# Neural-network predictions for possibly hypothetical materials (not first-principles results)

1. cubic Ac₃ZrTiNi₂O₁₁ (F4̄3m): ML-r²SCAN+U maximum local magnetic moment 1.6 μB
2. BaHfSe3 (Pm-3m): ML-r²SCAN+rVV10 shifted to the HSE06 gap refractive index n (λ = 589 nm) 3.5
3. Sc5VN3 (Cmmm): ML-r2SCAN DOS(EF) 0.36 per eV per atom
4. tetragonal strontium zirconium tin carbide Sr₂ZrSnC (P4/mmm): ML-r2SCAN Im ε_inter at ħω = 1 eV 17